Estimates from a network trained on simulations for known or invented materials:

## ZrNb on a-Al₂O₃
ML-DFT-r2SCAN results
remark: a learned potential made the glass; this method failed a lab check
effective metal work function: 3.72 eV

## Ga₂AlN₃ (space group P3m1), (101̄1) slab
ML-DFT-r2SCAN results
surface energy per unit area: 2.57 J/m^2

## a-Zr₃₀.₃Si₃O₆₆.₇
ML-r2SCAN+rVV10 results
remark: a learned potential made the glass
formation energy relative to the pure elements: -3.60 eV/atom

## film of cubic La(111) on cubic VH₂(111)
ML-r2SCAN+rVV10 results
remark: this method failed a lab check
work of separation (WoS): 2.27 J/m^2

## Sn(100) on a Ga-terminated Ti₂GaC(0001) substrate
ML-r2SCAN+rVV10 results
remark: this method failed a lab check
interfacial cleavage energy: 1.47 J/m^2

## BiInSe3 (space group Pnma)
ML-DFT-r2SCAN results
optical permittivity ε_opt: 10.7

## Sr₂[B(OH)₄](PO₄) (space group I4̄)
ML-DFT-r2SCAN results
estimated bandgap: 6.17 eV

## Au(111)/SnSe monolayer junction
ML-r2SCAN+rVV10 results
rigid work of separation: 0.89 J/m^2

## Ruddlesden-Popper rubidium tetrachlorocadmate, lithium atom occupying a cadmium lattice site (Li_Cd)
ML-DFT-HSE06 results
remark: further charges may be stable
ε(-1/0) − Ev: 0.88 eV

## KCr5S8 (space group C2/m), Cr vacancy
ML-DD-RSH-CAM results
remark: further charges may be stable
ε(-1/0) − Ev: 0.79 eV

## Sc₂Mn₃Si (space group P6₃/mmc), neutral missing silicon atom (v_Si), Si-rich
ML-DFT-r2SCAN results
defect formation energy: 3.47 eV

## Sr3(PO4)2 (space group R-3m), interstitial Cu, in the growth that favours it most
ML-r2SCAN with HSE06 band edges results
remark: further charges may be stable
defect formation enthalpy with the Fermi energy at midgap: 3.61 eV

## a-P₂₃.₄Al₁₃.₂O₃₃.₆N₂₉.₈
ML-r2SCAN+rVV10 results
remark: a learned potential made the glass
Young's modulus: 143 GPa

## Co₄Cr₂O₉ (space group P3̄c1)
ML-r2SCAN+U and HSE06 results
total (electronic + ionic) dielectric constant: 11.2

## La₃PON₄ (space group I4/mcm), (111) slab
ML-DFT-r2SCAN results
valence band maximum below the vacuum level: 3.44 eV

## CsKUCu2S4 (space group C2)
ML-DFT-r2SCAN results
remark: without LO-TO splitting
ω_max(Γ): 324 1/cm

## PtF₄ (platinum(IV) fluoride) (space group Fdd2), oxygen atom occupying a fluorine lattice site (O_F)
ML-DFT-HSE06 results
remark: further charges may be stable
ε(-1/0) − Ev: 2.67 eV

## film of tetragonal CuAu(110) on cubic Si(100)
ML-r2SCAN+rVV10 results
remark: this method failed a lab check
work of separation (WoS): 2.54 J/m^2

## SnTaF₇ (space group P2₁/m)
ML-DFT-r2SCAN results
hole effective mass mh*: 3.4 m₀

## Ga₀.₅₆₂₅In₀.₄₃₇₅P/Ga₀.₀₆₂₅In₀.₉₃₇₅As heterojunction, (001) orientation, at the in-plane lattice constant of Si₀.₅Ge₀.₅
ML-HSE06 with spin–orbit coupling results
remark: this method failed a lab check
valence-band offset (In₀.₄₃₇₅Ga₀.₅₆₂₅P minus In₀.₉₃₇₅Ga₀.₀₆₂₅As): -0.80 eV

## Na₂SnCdI₃Br₃ (space group P2₁/m), (100) slab
ML-r2SCAN+rVV10 results
valence band maximum below the vacuum level: 6.31 eV

## ZnInAlS₄ (space group I4̄)
ML-r2SCAN+rVV10 results
electron band mass: 0.28 m₀

## Pd(001) on HfO2(100) (polar orthorhombic hafnia structure)
ML-r2SCAN+rVV10 with HSE06 band edges results
electron injection barrier: 2.47 eV

## Ti₂Cu₂AgSi (space group Pmn2₁), (112) slab
ML-DFT-r2SCAN results
surface energy per unit area: 1.74 J/m^2